ML-HSE06 gives Sc5Al7O18 [P-31m] a V/N of 11 Å³ per atom.

ML-r2SCAN gives LiAg2VO4 [No. 20] a V/N of 13 Å³ per atom.